Approximate values from a learned model (not calculations).

Zn3Ga5Ge3N11 in P3c1 was studied in ML-r2SCAN+rVV10, where its shear modulus G equals 100 GPa.

Within ML-r2SCAN, Ni2Th13O24 in P4/mmm is found to have a shear modulus G of 73 GPa.

Al5O3F9 in R-3c was studied in ML-r2SCAN, where its shear modulus G equals 90 GPa.

Within ML-r2SCAN+rVV10, FrTlSiS3 in C2/m is found to have a shear modulus G of 6.8 GPa.

ZnAlSbTe in Pmm2 was studied in ML-r2SCAN, where its shear modulus G equals 28.1 GPa.

Within ML-r2SCAN, La2PdAu4Ga3 in P-4m2 is found to have a shear modulus G of 19.3 GPa.

Within ML-r2SCAN, SrCaAu6 in Pm-3 is found to have a shear modulus G of 19.4 GPa.

CaTh3P3 in Pm-3m was studied in ML-r2SCAN, where its shear modulus G equals 51 GPa.

Within ML-r2SCAN, Ag2ScCoO4 in C2/m is found to have a shear modulus G of 46.3 GPa.

SrMgBeSb2 in P3m1 was studied in ML-r2SCAN, where its shear modulus G equals 30.3 GPa.

Within ML-r2SCAN, Co6Pd3Te8 in R-3m is found to have a shear modulus G of 33.6 GPa.

Within ML-r2SCAN, ZrIr2Pt in F-43m is found to have a shear modulus G of 133 GPa.